These calculated values have been blurred a little, so none is exact.

In the approximate HSE06 description of C on N's site next to P on Si's site in beta-Si3N4 (P63/m), the metastable (−/2−) charge transition level below the CBM is 2.15 eV.
Entry for a vacancy of Cd next to a vacancy of Cd in zinc-blende CdTe (F-43m) (remark: v_Cd–v_Cd can rearrange into a lower defect): approximate HSE06 metastable (−/2−) charge transition level below the CBM = about 1.37 eV.
Checked the approximate HSE06 metastable (2+/+) charge transition level below the CBM for F on N's site next to S on N's site in wurtzite GaN (P63mc) and got about 2.05 eV.
If approximate HSE06 is used for a pair made of an Al dopant on a Hf site and a N dopant on an O site (Al_Hf–N_O) in ordered Hf0.5Zr0.5O2 (Pc, No. 7, long-range-ordered alloy), the resulting metastable (−/2−) charge transition level below the CBM is 2.78 eV.
As for a pair made of a N dopant on an O site and a S dopant on an O site (N_O–S_O) in monoclinic hafnium oxide (remark: the host may rearrange around N_O–S_O(+3); a level of N_O–S_O may be missing), the metastable (4+/3+) charge transition level below the CBM with approximate HSE06 comes out at about 4.05 eV.
Q: What is the approximate HSE06 metastable (0/−) charge transition level below the CBM for a pair made of a Ga dopant on an Al site and H in an interstitial position (Ga_Al–H_i) in wurtzite aluminum nitride? A: 3.0 eV.
Checked the approximate HSE06 metastable (0/−) charge transition level below the CBM for a pair made of an Al dopant on a Zr site and H in an interstitial position (Al_Zr–H_i) in ordered Hf0.5Zr0.5O2 (Pc, No. 7, long-range-ordered alloy) and got 0.22 eV.
With the approximate HSE06 functional, the metastable (+/0) charge transition level below the CBM for a pair made of an O dopant on a P site and a Se dopant on a P site (O_P–Se_P) in ZB indium phosphide (remark: the host may rearrange around O_P–Se_P(0)) works out to about 0.5 eV.
With approximate HSE06, the metastable (2−/3−) charge transition level below the CBM for Al on Zr's site next to Mg on Hf's site in HfZrO4 (Pc, an ordered alloy) (remark: Al_Zr–Mg_Hf can rearrange into a lower defect) is 4.0 eV.
For Y on Ge's site next to Y on Ge's site in alpha-quartz GeO2 (P3121), the approximate HSE06 metastable (0/−) charge transition level below the CBM is about 2.08 eV.
The value we adopt for the approximate HSE06 metastable (0/−) charge transition level below the CBM of a pair made of a Hf dopant on a Si site and Na in an interstitial position (Hf_Si–Na_i) in quartz (silica) (P3221, No. 154) (remark: the host may rearrange around Hf_Si–Na_i(-1)) is about 1.88 eV.
In the approximate HSE06 description of a pair made of a C dopant on an O site and a Ti dopant on a Hf site (C_O–Ti_Hf) in ordered Hf0.5Zr0.5O2 (Pc, No. 7, long-range-ordered alloy), the metastable (3+/2+) charge transition level below the CBM is 4.0 eV.
For a pair made of a F dopant on an O site and a Ti vacancy defect (F_O–Vac_Ti) in tetragonal strontium titanate (I4/mcm, No. 140) (remark: sensitive to the host's soft mode; the perfect host can distort, which the reference lacks; F_O–v_Ti can rearrange into a lower defect), we find the approximate HSE06 metastable (−/2−) charge transition level below the CBM to be about 1.75 eV.
